Values estimated by a neural network for known or invented materials (not first-principles results):

formula, functional, remark, formation energy per atom (E_form) [eV atom⁻¹]
amorphous 36.1Ta2O5-29.9SiO2-21.8BaO-12.2ZrO2 (mol%), ML-r²SCAN+rVV10, a learned potential made the glass, -3.2
amorphous Nb72B28, ML-DFT-r2SCAN, a learned potential made the glass, -0.2
amorphous 51ZnO-30WO3-19GeO2 (mol%), ML-r²SCAN+rVV10, a learned potential made the glass, -1.9
amorphous Ge76P12B6Ga6, ML-DFT-r2SCAN, a learned potential made the glass, 0.2
amorphous 94Nb2O5-6Y2O3 (mol%), ML-r²SCAN+rVV10, a learned potential made the glass, -2.9
amorphous Si11S81Se8, ML-r²SCAN+rVV10, a learned potential made the glass, -0.1
amorphous As44Se36Te20, ML-r²SCAN+rVV10, a learned potential made the glass, 0.0
amorphous 67.5TeO2-27.4Bi2O3-5.1TiO2 (mol%), ML-r²SCAN+rVV10, a learned potential made the glass, -1.3
amorphous Ge52Sb16Te20S12, ML-r²SCAN+rVV10, a learned potential made the glass, 0.1
amorphous B0.56Si0.44O1.047N0.449, ML-r²SCAN+rVV10, a learned potential made the glass, -2.1
amorphous Ge56Sb20Te24, ML-r²SCAN+rVV10, a learned potential made the glass, 0.1
amorphous Zn60In29Ge11 oxide, ML-r²SCAN+rVV10, a learned potential made the glass, -1.7